Machine-learning estimates, not calculations

cubic LuMg(110) with an orthorhombic Cu3Ge(100) overlayer | ML-predicted r2SCAN+rVV10 | separation work: 2.81 J m⁻²